Machine-learning estimates, not calculations

Within ML-predicted HSE06 hybrid DFT, a defect pair of a F interstitial and a K interstitial (F_i–K_i) in baddeleyite-type hafnium oxide (remark: shallow levels aren't counted) is found to have a transition level ε(+/0) measured down from the CBM of 4.66 eV.